# Surrogate-model predictions for materials that may not exist (not calculations)

orthorhombic Au$_{2}$BPd$_{8}$ (Imm2); ML-r²SCAN; highest plasma frequency 4.52 eV
trigonal Al$_{2}$As$_{2}$Hf$_{3}$Tm (P3m1); ML-r²SCAN; highest plasma frequency 3.47 eV
orthorhombic Al$_{2}$LaYb (Cmcm); ML-r²SCAN; highest plasma frequency 2.31 eV
tetragonal Cr$_{4}$NiV$_{5}$ (P4/mmm); ML-r²SCAN; highest plasma frequency 4.59 eV
Sr5Bi3 (P63/mcm); ML-r²SCAN; highest plasma frequency 0.56 eV
triclinic ordered TiSn$_{0.25}$Si$_{1.75}$ (P-1); ML-r²SCAN; highest plasma frequency 3.10 eV
tetragonal GaMg$_{4}$Zr$_{10}$ (I4/m); ML-r²SCAN; highest plasma frequency 2.65 eV
trigonal MgRh$_{3}$Sr$_{2}$ (P-3m1); ML-r²SCAN; highest plasma frequency 4.04 eV